Properties predicted by machine learning:

ML-r²SCAN+rVV10 with HSE06 band edges predicts that Pa-3 SrN2O6(110) on P31c Ge3N4(10-10) has a valence band lineup (film measured from the substrate) of -2.73 eV.
ML-DFT (r2SCAN) gives Sr5TbNb2OsO14 in I4/mmm a B_0 of 152 GPa.